Machine-learning estimates, not calculations

Crystal & Symmetry & System & Method & Remark & Result \\
\hline
2H-WSe2 & P63/mmc & arsenic replacing a tungsten atom paired with substitutional niobium on the tungsten sublattice & ML-HSE06 & shallow levels aren't counted & transition level above valence band (0/-1) 0.54 eV \\
alpha-quartz SiO2 & - & substitutional tin on the silicon sublattice next to a Sr_Si substitution & ML-HSE06 & shallow levels aren't counted & transition level above valence band (+2/+1) 0.54 eV \\
h-BN & P63/mmc & one B atom in place of a host N atom immediately neighbouring Na at an interstitial site & ML-estimated HSE06 & shallow levels aren't counted & ε(0/-1) referenced to the valence band edge 3.14 eV \\
C & Fd-3m & 1NN complex of one C atom in an interstitial position with Na on the C sublattice & ML-predicted HSE06 & shallow levels aren't counted & +1/0 level relative to the VBM 2.13 eV \\
Si-I & - & Pd_Si substitutional defect with the Be interstitial as its nearest neighbour & ML-estimated HSE06 & shallow levels aren't counted & energy of the +1/0 transition above the valence band top 0.47 eV \\
HfZrO4 & Pc & Ca_Hf-O_i pair, an ordered alloy & ML-HSE06 & shallow levels aren't counted & thermodynamic -2/-4 level above the valence band 2.56 eV \\
zinc-blende GaAs & - & Ca substituting for Ga paired with an extra, interstitial F atom & ML-predicted HSE06 & shallow levels aren't counted & 0/-2 charge-state transition energy above the VBM 0.52 eV \\
monoclinic ZrO2 & P21/c & P on the O site paired with a Fe_i interstitial & ML-estimated HSE06 & shallow levels aren't counted & position of the +8/+7 level above the VBM 0.85 eV \\
zinc-blende SiGe & F-43m & Ba substituting for Ge immediately neighbouring an empty Si lattice site, an ordered alloy & estimated HSE06 & shallow levels aren't counted & transition level above valence band (0/-1) 0.58 eV \\
4H-SiC & P63mc & complex of an aluminum atom occupying a carbon site and tellurium at a carbon site & surrogate HSE06 & shallow levels aren't counted & +2/+1 charge-state transition energy above the VBM 0.81 eV \\
polar orthorhombic HfO2 & - & W in place of one Hf atom beside Ti at a Hf site & ML-predicted HSE06 & shallow levels aren't counted & ε(-2/-4) − E_V 5.24 eV \\
tetragonal SrTiO3 & - & nearest-neighbor pair of Hf in place of one Ti atom and C in place of one O atom & ML-estimated HSE06 & shallow levels aren't counted & transition level above valence band (0/-1) 2.74 eV \\
bixbyite In2O3 & - & As on O's site next to interstitial H & ML-predicted HSE06 & shallow levels aren't counted & ε(+2/0) − E_V 1.57 eV \\
cubic Sc2O3 & Ia-3 & Ge_Sc-Zn_Sc complex & estimated HSE06 & shallow levels aren't counted & thermodynamic -2/-4 level above the valence band 5.67 eV \\
beta-Ga2O3 & C2/m & substitutional beryllium on the gallium sublattice paired with interstitial nickel & surrogate HSE06 & shallow levels aren't counted & 0/-1 thermodynamic level (from VBM) 3.83 eV \\
quartz-type GeO2 & - & F occupying one O site as a nearest neighbour of interstitial Ni & surrogate HSE06 & shallow levels aren't counted & +2/+1 thermodynamic level (from VBM) 1.51 eV \\